# Approximate values from a learned model for known or invented materials (not calculations)

Calculations on Ac4GeTe3 (Cmmm) with ML-DFT-r2SCAN yield a localized surface plasmon resonance quality factor −ε1/ε2 at 633 nm of 0.00.
With ML-DFT-r2SCAN, we obtain for ReTi35 (P-6m2) a localized surface plasmon resonance quality factor −ε1/ε2 at 633 nm of 0.06.
Calculations on Au2Pd14CuCoBa14 (P-6m2) with ML-DFT-r2SCAN yield a localized surface plasmon resonance quality factor −ε1/ε2 at 633 nm of 0.02.
With ML-DFT-r2SCAN, we obtain for ScNiTm (Pnma) a localized surface plasmon resonance quality factor −ε1/ε2 at 633 nm of 0.03.
Calculations on Sr2CaPt3Au3 (P-1) with ML-DFT-r2SCAN yield a localized surface plasmon resonance quality factor −ε1/ε2 at 633 nm of 0.06.
Calculations on Ag4NiCuBa2 (P-62c) with ML-DFT-r2SCAN yield a localized surface plasmon resonance quality factor −ε1/ε2 at 633 nm of 0.36.
With ML-r2SCAN+rVV10, we obtain for SrNiBiSb (P4/nmm) a localized surface plasmon resonance quality factor −ε1/ε2 at 633 nm of 0.87.
With ML-DFT-r2SCAN, we obtain for Fe2PtNi6Ca3 (R-3m) a localized surface plasmon resonance quality factor −ε1/ε2 at 633 nm of 0.34.